ML estimates for possibly hypothetical materials (not first-principles results)

With ML-r2SCAN, we obtain for As3CdFeNa9Se2 (space group P2_1/c) (temperature: 300) a lattice contribution to the thermal conductivity at 300 K (directional average, single isotope per element, r2SCAN + BTE) of 0.74 W m-1 K-1.
Calculations on amorphous Zr59Hf22La19 oxide with ML-r2SCAN (remark: a learned potential made the glass) yield a static k value of 23.3.
Calculations on Sm substituting for Mg in MgGa2O4 (space group P4_122) with ML-HSE06 (remark: further charges may be stable; 4f levels left out) yield a (+/0) thermodynamic transition level above the valence band edge of 4.79 eV.
With ML-HSE06+D3, we obtain for PTe (space group Cmc2_1) an estimated band gap of 1.07 eV.
Calculations on C10H10N6O (space group C2/c) with ML-r2SCAN yield a lattice contribution to the thermal conductivity at 300 K (directional average, single isotope per element, r2SCAN + BTE) of 1.67 W m-1 K-1.
Calculations on Ag3Cu12O28RbZn3 (space group P1) with ML-r2SCAN yield a resistivity ρ at 300 K of 86 μΩ-cm.
With ML-r²SCAN+rVV10 with HSE06 band edges, we obtain for CoAl(110)/YPO4(100) an n-type Schottky barrier of 3.53 eV.
With ML-r²SCAN+rVV10, we obtain for C6H9BrN2 (space group C2/m) an electron effective mass m* of 4.3 mₑ.
Calculations on Tl(0001)/LiF(001) with ML-r²SCAN+rVV10 with HSE06 band edges yield an n-type Schottky barrier of 5.75 eV.
Calculations on a dilute Ir solute in Fe (space group Im-3m) with ML-r2SCAN yield a dissolution energy from the elemental solute of -0.12 eV.
With ML-HSE06, we obtain for Ag2HfTeO6 (space group R3) an optical dielectric constant of 3.96.
Calculations on Ba8PPd3 (space group R-3m) with ML-r²SCAN+rVV10 yield a K0 of 12.7 GPa.
Calculations on O7Si2Zr2 (space group C2/m) with ML-r²SCAN, quasi-harmonic to first order yield a direction-averaged linear expansion coefficient αL(300 K) computed with the r2SCAN functional of 2.2 ×10⁻⁶ K⁻¹.
With ML-r²SCAN+U, we obtain for HfMg2O3 (space group Immm) an estimated band gap of 0.00 eV.
Calculations on S incorporated on the Cl sublattice (S_Cl) in BrCl3Mg2 (space group R-3m) (in the growth environment that most promotes this defect) with ML-r²SCAN+rVV10 with HSE06 band edges (remark: further charges may be stable) yield a defect formation energy with EF halfway between the VBM and CBM of 1.03 eV.
Calculations on CaIn8O16Sr3 (space group Pnma) with ML-r2SCAN yield an optical dielectric constant of 4.10.
Calculations on TiAl2In2Se2S6 (space group R3m) (at 300 K) with ML-r²SCAN+rVV10 yield an isotope-pure lattice thermal conductivity (LTC) of 4.7 W m-1 K-1.
Calculations on β-AlGaO3/β-Ga2O3 on β-Al0.5Ga1.5O3(001) with an ML model of a dielectric-dependent hybrid + SOC (remark: this method failed a lab check) yield a valence band discontinuity ΔEv (positive if higher in β-AlGaO3) of -0.11 eV.
Calculations on the (11-21) surface of La3AlTiS7 (space group P63) with ML-r2SCAN yield an E_surf of 0.75 J m⁻².
With ML-HSE06, we obtain for Mg3O8Zn2 (space group P-62m) an optical dielectric constant of 3.08.
Calculations on La3O22Re5 (space group R-3) with ML-r2SCAN yield an electron effective mass m* of 6.0 mₑ.
Calculations on AgMg(110) on N-ended Ti3AlN(111) (antiperovskite structure) with ML-r²SCAN+rVV10 (remark: this method failed a lab check) yield an ideal work of separation of 2.18 J m⁻².
With ML-r2SCAN, we obtain for CeK5O6 (space group C2/m) a ΔHf of -1.91 eV atom⁻¹.
With ML-r²SCAN+rVV10, we obtain for BrF2GeRb (space group P2_1/m) a hole effective mass of 1.66 mₑ.
Calculations on BaO28Sr3W8 (space group I4_1/amd) with ML-r2SCAN yield an εs of 7.4.
Calculations on Fd-3m NdMg2(111) on P-3m1 CaMg2Sb2(0001) with ML-r²SCAN+rVV10 with HSE06 band edges (remark: this method failed a lab check; 4f levels left out) yield an n-type Schottky barrier of 0.38 eV.
Calculations on MnPdIn (space group P63/mmc) with ML-r2SCAN yield a ΔHf of -0.39 eV atom⁻¹.
With ML-r²SCAN and r²SCAN+rVV10, we obtain for Ag2GeMgTe4 (space group I-4) an εs of 11.8.
Calculations on Br7ClNbO16Ta7 (space group P2_1) with ML-r²SCAN+U+rVV10 yield an elastic shear modulus of 31.3 GPa.
With ML-r²SCAN with HSE06 band edges, we obtain for La on Sc's site in ScAlO3 (space group Pnma) (remark: further charges may be stable) a (0/-) thermodynamic transition level above the valence band edge of 6.43 eV.
Calculations on the interface of SrxCa1−xSnO3 (x = 0.5) with LaGaxSc1−xO3 (x = 0.5) on a (001) KNbO3 substrate with an ML model of a dielectric-dependent hybrid + SOC (remark: this method failed a lab check) yield a valence band discontinuity ΔEv (positive if higher in Sr0.5Ca0.5SnO3) of -0.77 eV.
Calculations on YH2(110) on top of Ba2HfS4(001) with ML-r²SCAN+rVV10 with HSE06 band edges (remark: this method failed a lab check) yield an n-type Schottky barrier of -0.79 eV.